## NiGe(011) (Pnma) contact on MoS2(0001) (P6_3/mmc)
ML-r2SCAN+rVV10 with HSE06 band edges results
remark: this method failed a lab check
electron barrier: 0.49 eV